A fitted model's guesses for real and hypothetical materials (not simulated directly)

Crystal; Space group; Method; L* (CIELAB colour)
CrCoCu2Ni7Rh; R3m; ML-r2SCAN; 85.3
Y2HfIr3; P4/mmm; ML-r2SCAN; 75.0
CuTi2Hf; P4/mmm; ML-r2SCAN; 80.6
YHfCu2; P4/mmm; ML-r2SCAN; 73.3
CsC8; Fddd; ML-r2SCAN; 66.2
Er3Co2Ge3; Cmcm; ML-r2SCAN; 72.8
Ba2MgGa3Ge4; P-4m2; ML-r2SCAN; 78.1
AcNiBi2; P4/nmm; ML-r2SCAN; 72.1